# Properties predicted by machine learning (not calculations)

| Crystal | Space group | Theory | Ead of H using RPBE [eV] |
|---|---|---|---|
| Cu₃Rh₂Sr (010) surface | Cmcm | ML-RPBE | -0.55 |